SrTiN₂(001) deposited on Y₂O₃(110) / ML-r²SCAN+rVV10 (remark: this method failed a lab check) / work of separation 1.30 J/m^2
(21-31) Mo1 O12 Y6 surface (#148), from the bulk band edges / ML-HSE06 / IP 7.01 eV
LiIn3P2S2 (Fmm2), Sn on In's site, in the growth that favours it most / ML-r²SCAN with HSE06 band edges (remark: further charges may be stable) / formation energy (E_F = E_g/2) 0.07 eV
AlSb₀.₇₅P₀.₂₅/In₀.₉₃₇₅Ga₀.₀₆₂₅As₀.₄₃₇₅P₀.₅₆₂₅ interface on a (001) In₀.₂₅Al₀.₇₅Sb substrate / ML-HSE06 with spin–orbit coupling (remark: this method failed a lab check) / valence band offset E_v(AlP₀.₂₅Sb₀.₇₅) − E_v(In₀.₉₃₇₅Ga₀.₀₆₂₅As₀.₄₃₇₅P₀.₅₆₂₅) 0.15 eV